Estimates for ideal, clean interfaces

ML-predicted r2SCAN+rVV10 gives a film of TiSi2(001) (Fddd) on MoS2(0001) (R3m) (remark: this method failed a lab check: work of separation) a work of separation of 0.68 J/m².
ML-predicted r2SCAN+rVV10 predicts that a film of Nb(110) (Im-3m) on DyH2(111) (Fm-3m) has a work of separation of 2.3 J/m².
ML-predicted r2SCAN+rVV10 gives a film of Rb2S(110) (Fm-3m) on HfSiO4(101) (I4_1/amd) a work of separation of 1.18 J/m².
ML-predicted r2SCAN+rVV10 predicts that a film of MnAl(001) (P4/mmm) on LuMg(111) (Pm-3m) has a work of separation of 3.01 J/m².